According to ML-r2SCAN+rVV10, CsCu2PS4 (Pnma) has a mean lattice thermal conductivity with one isotope of each element at 300 K by the Boltzmann equation in r2SCAN of 0.8 W/(m K). According to ML-r2SCAN meta-GGA, SiGe2B4O12 (I4_122) has a mean lattice thermal conductivity with one isotope of each element at 300 K by the Boltzmann equation in r2SCAN of 6 W/(m K). According to ML-r2SCAN meta-GGA, Ag2AuF6 (P2_1/c) (absolute temperature 300 K) has an isotopically pure lattice thermal conductivity of 0.9 W/(m K). According to ML-r2SCAN+rVV10, Ta2Fe4MgSi (P4/mmm) (temperature: 300) has a mean lattice thermal conductivity with one isotope of each element at 300 K by the Boltzmann equation in r2SCAN of 29 W/(m K). At the ML-r2SCAN meta-GGA level, MgGaAsS (R3m) (absolute temperature 300 K) shows an isotopically pure lattice thermal conductivity of 25 W/(m K). According to ML-r2SCAN meta-GGA, CaMg2Cr12O21 (P21/c) (at 300 K) has an isotopically pure lattice thermal conductivity of 8 W/(m K). At the ML-r2SCAN meta-GGA level, Y15VO16(O2)8 (Cm) (at 300 K) shows an isotopically pure lattice thermal conductivity of 6 W/(m K). At the ML-r2SCAN meta-GGA level, BaCuCrS3 (P2_1/m) shows a mean lattice thermal conductivity with one isotope of each element at 300 K by the Boltzmann equation in r2SCAN of 2.9 W/(m K). According to ML-r2SCAN+rVV10, BiMgSe2I (C2/c) (at 300 K) has an isotopically pure lattice thermal conductivity of 1.1 W/(m K). At the ML-r2SCAN meta-GGA level, KRbHo2O4 (C2/c) shows a mean lattice thermal conductivity with one isotope of each element at 300 K by the Boltzmann equation in r2SCAN of 5 W/(m K). At the ML-r2SCAN+rVV10 level, CdZnAs2 (Pca21) (at 300 K) shows an isotopically pure lattice thermal conductivity of 1.6 W/(m K). At the ML-r2SCAN+rVV10 level, MgCdTeS (P3m1) (absolute temperature 300 K) shows an isotopically pure lattice thermal conductivity of 7 W/(m K). At the ML-r2SCAN meta-GGA level, NaLi2TaO4 (I-42m) (absolute temperature 300 K) shows an isotopically pure lattice thermal conductivity of 6 W/(m K). At the ML-r2SCAN+rVV10 level, LaBi3S6 (P2_1/m) shows a mean lattice thermal conductivity with one isotope of each element at 300 K by the Boltzmann equation in r2SCAN of 1.4 W/(m K). At the ML-r2SCAN meta-GGA level, CaTiBa2Pb2 (I-42d) (temperature: 300) shows a mean lattice thermal conductivity with one isotope of each element at 300 K by the Boltzmann equation in r2SCAN of 1.2 W/(m K). According to ML-r2SCAN meta-GGA, Hf2ON2 (I4/mmm) (absolute temperature 300 K) has an isotopically pure lattice thermal conductivity of 27 W/(m K). According to ML-r2SCAN meta-GGA, La2InAg3GeO8 (Pna2_1) (absolute temperature 300 K) has an isotopically pure lattice thermal conductivity of 1.0 W/(m K). According to ML-r2SCAN+U, Sm2MnTiO6 (P21/c) (at 300 K) has an isotopically pure lattice thermal conductivity of 4 W/(m K). At the ML-r2SCAN+rVV10 level, Ca4GeS5 (I4) (at 300 K) shows an isotopically pure lattice thermal conductivity of 2.6 W/(m K). At the ML-r2SCAN+rVV10 level, strontium bromide iodide (Pnma) (absolute temperature 300 K) shows an isotopically pure lattice thermal conductivity of 0.9 W/(m K). At the ML-r2SCAN meta-GGA level, olivine-type calcium orthogermanate shows a mean lattice thermal conductivity with one isotope of each element at 300 K by the Boltzmann equation in r2SCAN of 7 W/(m K). At the ML-r2SCAN meta-GGA level, Tl2Pd2O7 (Fd-3m) (absolute temperature 300 K) shows an isotopically pure lattice thermal conductivity of 8 W/(m K). According to ML-r2SCAN+rVV10, MgBeSeS (P3m1) (at 300 K) has an isotopically pure lattice thermal conductivity of 28 W/(m K). At the ML-r2SCAN meta-GGA level, NaCa3GaGeSe4 (I-43m) shows a mean lattice thermal conductivity with one isotope of each element at 300 K by the Boltzmann equation in r2SCAN of 2.1 W/(m K).